Estimated by a model fitted to DFT

P63/mmc Sr (10-10)/Pa-3 PdAs2 (111) by ML-r2SCAN+rVV10 → W_sep 2.6 J m⁻²
Fd-3m Ti2C(111) on Pm-3m LaCd(111) by ML-r2SCAN+rVV10 → W_sep 2.5 J m⁻²
Pnma SrNbO3 (101)/Cmcm ZrSi2 (010) by ML-r2SCAN+rVV10 → W_sep 2.6 J m⁻²
Pmn21 Cu2MgSiS4 (010)/P-421m BaSe3 (100) by ML-r2SCAN+rVV10 → W_sep 0.4 J m⁻²
Imm2 Cu2SnTe3(101) on P-3m1 CaMg2N2(0001) by ML-r2SCAN+rVV10 (remark: this method failed a lab check: work of separation) → W_sep 0.7 J m⁻²
Fm-3m Au (100)/P4/mmm CuAu (101) by ML-r2SCAN+rVV10 → W_sep 2.6 J m⁻²
I4/mmm Pt2Si (101)/Fm-3m ThP (100) by ML-r2SCAN+rVV10 → W_sep 2.3 J m⁻²
I4/mmm Pt2Si (100)/Ibam SiSe2 (100) by ML-r2SCAN+rVV10 (remark: this method failed a lab check: work of separation) → W_sep 0.4 J m⁻²
Pnnm InS (101)/P63/mmc K3Sb (0001) by ML-r2SCAN+rVV10 → W_sep 0.9 J m⁻²
MoB2 (01−12)/Ce (001) interface by ML-r2SCAN+rVV10 (remark: this method has passed no lab check, and failed one on pairs that react) → W_sep 3.5 J m⁻²
P-3m1 ZrSe2 (0001)/R-3m RbLuO2 (10-14) by ML-r2SCAN+rVV10 → W_sep 0.5 J m⁻²
Cmcm NiB(010) on F-43m InAs(110) by ML-r2SCAN+rVV10 (remark: this method failed a lab check: work of separation) → W_sep 1.2 J m⁻²
Pm-3m LaCd (111)/Fm-3m BaF2 (111) by ML-r2SCAN+rVV10 (remark: this method failed a lab check: work of separation) → W_sep 0.6 J m⁻²
Fm-3m TiC(100) on Pm-3n Mo3Si(100) by ML-r2SCAN+rVV10 → W_sep 2.8 J m⁻²
Fm-3m Pt (100)/I41/a BaWO4 (101) by ML-r2SCAN+rVV10 (remark: this method failed a lab check: work of separation) → W_sep 0.6 J m⁻²
Pm-3m ZrRh3 (110)/C2/m Y2Si2O7 (110) by ML-r2SCAN+rVV10 (remark: this method failed a lab check: work of separation) → W_sep 1.4 J m⁻²
R-3m NaScO2 (0001)/Fm-3m NaF (100) by ML-r2SCAN+rVV10 → W_sep 0.5 J m⁻²
P42/ncm AuBr (001)/Pnnm OsSb2 (101) by ML-r2SCAN+rVV10 → W_sep 0.4 J m⁻²
Pm-3m ScPd3(110) on F-43m InSb(110) by ML-r2SCAN+rVV10 (remark: this method failed a lab check: work of separation) → W_sep 2.3 J m⁻²
Pm-3n Mo3Ga (111)/P63/mmc InSe (0001) by ML-r2SCAN+rVV10 (remark: this method failed a lab check: work of separation) → W_sep 1.5 J m⁻²
P4/mmm TiAl (110)/P42/mnm MgTa2O6 (100) by ML-r2SCAN+rVV10 (remark: this method failed a lab check: work of separation) → W_sep 1.5 J m⁻²
Pm-3m NdHg (110)/P4/mmm FePt (001) by ML-r2SCAN+rVV10 → W_sep 3.3 J m⁻²
Pmmn RuB2 (110)/Fm-3m SnTe (110) by ML-r2SCAN+rVV10 (remark: this method failed a lab check: work of separation) → W_sep 1.2 J m⁻²
P42/mnm RuO2 (101)/P6/mmm TaB2 (0001) by ML-r2SCAN+rVV10 → W_sep 5 J m⁻²
P63cm YInO3(10-10) on Fm-3m CaTe(100) by ML-r2SCAN+rVV10 → W_sep 1.5 J m⁻²
Pmmn Cu3Sn (001)/P63/mmc Tm (10-10) by ML-r2SCAN+rVV10 → W_sep 2.9 J m⁻²
Fddd TiGe2(001) on Fd-3m LiGa(111) by ML-r2SCAN+rVV10 → W_sep 1.3 J m⁻²
Fm-3m Au (111)/Im-3m V (111) by ML-r2SCAN+rVV10 → W_sep 3.6 J m⁻²
Pnma Co2Si (100)/Fm-3m KI (100) by ML-r2SCAN+rVV10 (remark: this method failed a lab check: work of separation) → W_sep 0.7 J m⁻²
P63/mmc Mg (10-10)/I41/amd TaBO4 (110) by ML-r2SCAN+rVV10 (remark: this method failed a lab check: work of separation) → W_sep 1.5 J m⁻²
P6/mmm SrAg5(0001) on Fd-3m YNi2(111) by ML-r2SCAN+rVV10 → W_sep 2.3 J m⁻²
I4/mmm KAgO (101)/Cmcm SnSe (111) by ML-r2SCAN+rVV10 → W_sep 0.6 J m⁻²